Estimates, from a fitted model

# ML-estimated band gap [eV]
Er₂Ni₂O₅ (Pna2₁, no. 33) = 2.93
BCoO₃ = 2.34
Sb₂Te₀.₃₄Se₂.₆₆ = 0.73
Ga₀.₂₁In₀.₇₉P = 1.63
Cd₀.₄SeZn₀.₆ = 2.18
Ge₅K₂ = 0.99
Cs₀.₉₂Li₀.₀₈BaAsSe₄ = 1.96
Gd₃NbPbO₉ = 3.31
Eu₂CuPdO₅ = 1.68
ZnCu₂Se₃.₁₇SnS₀.₈₃ = 1.15
Cu₃Bi₆O₁₀Br = 1.91
Na₅Cu₀.₁Co₁.₉S₅ (I4mm, no. 107) = 1.58
Rb₂BiAgCl₆ = 2.67
Ag3SbSe3 = 1.61
SmNiSb (F-43m) = 0.15
Rb₁.₄₈Mg₁.₁Ti₆.₉O₁₆ = 3.19